## NiV₂F₁₂ (P1̄)
ML-r2SCAN+rVV10 results
effective mass of electrons: 20.1 m_0

## VBi₃O₇ (R3̄)
ML-HSE06 with spin-orbit coupling where it matters, over all directions results
effective mass of electrons: 2.23 m_0

## Sc₃AsSe₆ (Cmc2₁)
ML-r2SCAN results
effective mass of electrons: 0.89 m_0

## LiGeSbS₃ (P3m1)
ML-r2SCAN+rVV10 results
effective mass of electrons: 0.31 m_0

## TlGeAsTe3 (P21/m)
ML-r2SCAN+rVV10 results
effective mass of electrons: 0.205 m_0

## Sr₂AlGeP (P2₁/m)
ML-r2SCAN+rVV10 results
effective mass of electrons: 0.45 m_0

## CsGeAgO6 (P312)
ML-r2SCAN results
effective mass of electrons: 6.3 m_0

## NaTl₆Sn₃BrCl₁₂ (P3)
ML-r2SCAN+rVV10 results
effective mass of electrons: 0.82 m_0

## Lu5Cu3O12 (I213)
ML-r2SCAN+U results
effective mass of electrons: 4.4 m_0

## RbSrVSe₄ (P2₁/m)
ML-r2SCAN+rVV10 results
effective mass of electrons: 1.93 m_0

## Ho₃AgSiSe₇ (P6₃)
ML-r2SCAN results
effective mass of electrons: 0.73 m_0

## Si₅H₅BF₃NO (P1̄)
ML-r2SCAN+rVV10 results
effective mass of electrons: 1.42 m_0

## Sn₃(Pd₂O₇)₂ (P2₁/c)
ML-r2SCAN results
effective mass of electrons: 1.37 m_0

## CeAsH (P63/mmc)
ML-r2SCAN results
effective mass of electrons: 2.9 m_0

## NaCuAl₂Te₄ (I4̄)
ML-r2SCAN+rVV10 results
effective mass of electrons: 0.231 m_0

## Ba3Y3V3In2Te6S6 (Cmcm)
ML-r2SCAN+rVV10 results
effective mass of electrons: 2.00 m_0